ML estimates.

Ba₂GaPd₆Sn (R3̄m, no. 166) by ML-r2SCAN meta-GGA => plasmonic quality factor −ε1/ε2 at 633 nm 0.0
O₁₁ScSr₂V₃ (C2/c, no. 15) by ML-r2SCAN meta-GGA => Frohlich coupling strength for holes 7
Hf₄O₁₂Sr₃Zn (Pm, no. 6) by ML-r²SCAN shifted to the HSE06 gap => photon energy at which the direct absorption coefficient reaches 1 μm⁻¹ 5.9 eV
CdO₃Sr₂(101̄2) surface (P3̄m1, no. 164), from the bulk band edges by ML-r2SCAN meta-GGA => conduction band minimum below the vacuum level 1.7 eV
Ag2CdSiTeSe3 (Cm) by ML-r²SCAN+rVV10 and r²SCAN => maximum k_t² 0.9 %
CsRh₃S₅ (C2/m, no. 12) by ML-r2SCAN meta-GGA => splitting of the top two valence bands 0.16 eV
Ag₈Cr₃Ir₃OsPt₈Re (P6̄m2, no. 187) by ML-r2SCAN meta-GGA => ρλ along the most favorable axis 12 ×10⁻¹⁶ Ω m²
Al₃CoSc₄ (P4/mmm, no. 123) by ML-r2SCAN meta-GGA => B/G ratio 1.7
C4H14HgCl4N2 (P21/c), (011) surface, from the bulk band edges by ML-r²SCAN+rVV10 => conduction band minimum below the vacuum level 4.1 eV
Cu₁₆MoNb₆O₄₈Ta₉ (C2, no. 5), neutral oxygen vacancy by ML-r2SCAN meta-GGA => ΔM_tot per vacancy 0.00 μB
CuNbNiZn (P4mm, no. 99) by ML-r2SCAN meta-GGA => theoretical density 8.8 g/cm3
CuPt₃Sb₈ (R3̄, no. 148) by ML-r²SCAN+rVV10 => volume 23 Å³ per atom